Estimated by a model fitted to DFT

At the surrogate HSE06 level, C at an O site paired with a Cl_i interstitial in rutile GeO2 shows a binding energy associated with C_O(-2) + Cl_i(+1) → C_O–Cl_i(-1) of 2.73 eV.

At the surrogate HSE06 level, the O_N-Ga_i pair in hexagonal GaN shows a binding energy (positive if they attract) (O_N(+1) + Ga_i(+1) → O_N–Ga_i(+2)) of -0.3 eV.

According to ML-predicted HSE06, the La_Hf-V_Hf pair in monoclinic HfO2 has a binding energy of the -1 complex of 0.97 eV.

At the ML-estimated HSE06 level, Se on O's site next to interstitial H in bromellite (BeO) shows a binding energy (positive if they attract) (Se_O(0) + H_i(+1) → Se_O–H_i(+1)) of 0.67 eV.

At the ML-predicted HSE06 level, one Mg atom in place of a host Ga atom and the P_O substitutional defect on neighbouring sites in β-Ga2O3 shows a fixed-charge binding energy (q = +2) of 1.48 eV.

At the ML-estimated HSE06 level, the Hf_Zr-In_Zr complex in HfZrO4 (space group Pc) (an ordered alloy) shows a binding energy of the neutral pair of 0.03 eV.

According to ML-HSE06, Hf on Zn's site next to Ta on Ga's site in InGaZnO4 (space group P2/m) (an ordered alloy) has a binding energy (positive if they attract) (Hf_Zn(+2) + Ta_Ga(+2) → Hf_Zn–Ta_Ga(+4)) of -0.95 eV.

According to estimated HSE06, one Mn atom in place of a host Al atom paired with one C atom in an interstitial position at nearest-neighbour distance in wurtzite AlN has a defect-pair binding energy for Mn_Al(-1) + C_i(+1) → Mn_Al–C_i(0) of 1.67 eV.

At the ML-predicted HSE06 level, Ag at a B site paired with Ag in place of one B atom in h-BN (space group P63/mmc) shows a pair binding energy at total charge +1 of 1.76 eV.

At the surrogate HSE06 level, one C atom in place of a host O atom immediately neighbouring Mn on the Al sublattice in theta-Al2O3 shows a Fermi-level-dependent binding energy at the conduction band's bottom of -1.13 eV.

At the estimated HSE06 level, the As_Y substitutional defect and one O atom in an interstitial position on neighbouring sites in cubic Y2O3 shows a binding energy at E_F = the conduction band's bottom of -1.57 eV.

According to surrogate HSE06, N on Si's site next to interstitial F in 4H-SiC has a reaction energy gain for N_Si(0) + F_i(-1) → N_Si–F_i(-1) of 0.84 eV.